Estimated by a model fitted to DFT

ML-r2SCAN+rVV10 gives Ga(010) on Ti-ended PbTiO3(100) (tetragonal perovskite structure) (remark: this method failed a lab check: a work of adhesion's change between two substrates) a separation work of 0.85 J/m^2.